Rough figures, taken from calculations and perturbed at random.

If you need the diffusion barrier in the (0 1 0) plane (upper limit) for F diffusing interstitially in TiSi2 (Fddd, No. 70, C54), approximate DFT-r2SCAN gives 0.5 eV.
With the approximate DFT-r2SCAN functional, the upper-bound migration barrier for 3D percolation for In diffusing interstitially in ZrSiO4 (I4_1/amd, No. 141, zircon-type, charge state +3) works out to 1.31 eV.
If approximate DFT-r2SCAN is used for In diffusing interstitially in YOF (R-3m, No. 166, rhombohedral, charge state +1), the resulting upper-bound migration barrier for 3D percolation is about 2.95 eV.
Q: What is the approximate DFT-r2SCAN upper-bound migration barrier for 3D percolation for Ti migration by the interstitial mechanism in Ga2O3 (C2/m, β-phase, charge +4)? A: 1.44 eV.
In approximate DFT-r2SCAN, the upper-bound migration barrier for 3D percolation associated with vacancy-mediated N diffusion on the O sublattice in LiTaO3 (R3c, No. 161, rhombohedral, charge state +1) is about 2.1 eV.
For the upper-bound migration barrier for 3D percolation for As diffusing interstitially in SiO2 (P3_221, No. 154, α-quartz, charge state +1, unpaired electrons: 2) (remark: The lowest form's or the saddle's largest moves, in the smaller cell and then in HSE06, add up to over 0.8 Å, so HSE06's value is less sure), the approximate DFT-r2SCAN value is 1.4 eV.
Based on approximate DFT-r2SCAN, the upper-bound migration barrier for 3D percolation for N diffusing interstitially in InGaZnO4 (P2/m, No. 10, ordered crystalline, charge state -1) is estimated at 2.45 eV.
